Task: estimate the ML-r²SCAN+U result for Rb2KMn3F12 (space group P-1, no. 2).
Answer: estimated band gap 1.75 eV

Q: What does ML-r²SCAN+rVV10 give for BaLa3Sb2 (space group P4/nmm)?
A: The estimated band gap is 0.00 eV.

Task: estimate the ML-DFT-r2SCAN result for Fr15Na6Li4Pu5F45 (space group P-3m1).
Answer: estimated band gap 1.13 eV

Q: What does ML-DFT-r2SCAN give for Dy2AuGe3 (space group Pmma, no. 51) (remark: 4f levels left out)?
A: The estimated band gap is 0.00 eV.